Surrogate-model predictions

At the ML-estimated r2SCAN+rVV10 level, P63/mmc PdTe(10-10) on P42/mnm ZnSb2O6(101) (remark: this method failed a lab check: work of separation) shows a work of separation of 0.55 J/m².
According to ML-estimated r2SCAN+rVV10, Pt2B(0001) on lithium tantalate (11-20) (remark: this method failed a lab check: work of separation) has a work of separation of 1.23 J/m².